The following values are all machine-learning estimates of the named functional's results, rather than calculations or measurements. Some random noise has been added.

The predicted complex binding energy (sum of the two neutral formation energies minus that of the neutral pair) for a substitutional Sn atom directly beside Ga on the Ge sublattice in germanium, using ML-estimated HSE06, is 0.1 eV.
Within the ML-estimated r2SCAN approximation, the best-site segregation energy (interface minus semiconductor interior) for one Cl atom in an interstitial position at the plane of contact between Hf3Ge2 and Si(001) (remark: an idealized interface) takes the value about -3.9 eV.
For Ag(001) on IrO2(101) (rutile structure) with 6.1e14 S atoms per square centimetre between them (remark: not checked against measurements), the ML-estimated r2SCAN interfacial work of separation (both surfaces relaxed, impurity retained by the one that binds it more strongly) is 0.9 J/m².
For a cluster of four B substituted next to a vacancy in Ge (Fd-3m) with an interstitial Li atom attached (remark: all defects neutral), the binding energy of the added interstitial at the ML-estimated HSE06 level of theory is about 2.0 eV.
The ML-estimated HSE06 prediction for the defect binding energy (pair and separate parts all uncharged, positive means bound) of the Hf interstitial paired with a single Y atom replacing Ge at nearest-neighbour distance in germanium is 2.38 eV.
Result for the Cu interstitial located at the Si(110)/Sr5Ge3 boundary (remark: an idealized interface), ML-estimated r2SCAN level, segregation energy (negative when the best interface site is more stable than a site inside the semiconductor): about -1.7 eV.
Based on ML-estimated r2SCAN, the segregation energy for interstitial Ag at the buried interface of ZrPt3-covered Si(111) (remark: an idealized interface) is estimated at about -2.6 eV.
Within the ML-estimated r2SCAN approximation, the segregation energy per dopant atom for Te occupying one Si site at the interface of Pt on Si(111) (remark: an idealized interface) takes the value -2.07 eV.
In ML-estimated HSE06, the pairwise binding energy associated with the Pd_i defect and an extra W atom between lattice sites on neighbouring sites in SnO2 (P42/mnm) (remark: all defects neutral) is 1.7 eV.
The ML-estimated r2SCAN prediction for the energy of segregation (dopant at the optimal interface site minus dopant in the semiconductor) of substitutional Mg at an interface site in the Co (hcp)/Si(001) stack (remark: an idealized interface) is -3.39 eV.
For the interface between Au(001) and Hf-ended orthorhombic perovskite-type SrHfO3(101) containing 1 ML of Cr (remark: not checked against measurements), the work of separation at the ML-estimated r2SCAN level of theory is about 1.2 J/m².
ML-estimated HSE06 puts the complex binding energy (sum of the two neutral formation energies minus that of the neutral pair) for substitutional P on the Si site directly beside Nb occupying one Si site in SiGe at 0.4 eV.
The relaxed separation work for a layer of Mo(110) on a substrate of rock salt-type ZrN(110) with O at 6.8 atoms per nm² sandwiched between them (remark: not checked against measurements), according to ML-estimated r2SCAN, is 1.1 J/m2.
Q: What is the ML-estimated r2SCAN interface segregation energy (referenced to the dopant inside the semiconductor, negative if the best interface site attracts it) for an extra Cl atom between lattice sites at the junction of SrSi and Si(110) (remark: an idealized interface)? A: -4.26 eV.
According to ML-estimated r2SCAN, the segregation energy per dopant atom for P substituting for Ge at an interface site in the Au (fcc)/Ge(111) stack (remark: an idealized interface) equals -1.2 eV.
When Pb(001) bonded to Ta-ended TaB2(0001) (aluminium diboride structure) with 1.12 ML of N in between (remark: not checked against measurements) is treated with ML-estimated r2SCAN, the relaxed adhesion energy (work per area to split the interface, minimized over which surface keeps the impurity) is 0.8 J/m².
